# Machine-learning estimates for materials that may not exist (not calculations)

We ran ML-r²SCAN+rVV10 on amorphous Hf76Ge17Al7 oxynitride with 6% N (remark: a learned potential made the glass) and found that its formation energy is -3.24 eV/atom.